crystal & space group & system & theory & remark & formation energy at the VBM for charge state +1 [eV] \\
\hline
MgBeSe$_{2}$ & Cm & point defect $\mathrm{Ga_{Mg}}$, defect formation energy minimized over growth conditions & ML-r2SCAN+rVV10 with HSE06 band edges & further charges may be stable & -1.61 \\
CdHg2MgTe4 & #121 & samarium at the magnesium position, at the chemical potential limit most favorable to the defect & ML-r2SCAN+rVV10 with HSE06 band edges & further charges may be stable & 0.43 \\
Li$_{3}$Zn$_{2}$SbO$_{6}$ & C2/m & point defect $\mathrm{H_{i}}$, defect formation energy minimized over growth conditions & ML-r2SCAN with HSE06 band edges & further charges may be stable & -1.58 \\
ordered Zr$_{0.75}$Ti$_{0.25}$O$_{2}$ & I-42m & point defect $\mathrm{O_{i}}$, defect formation energy minimized over growth conditions & ML-r2SCAN with HSE06 band edges & further charges may be stable & 1.76 \\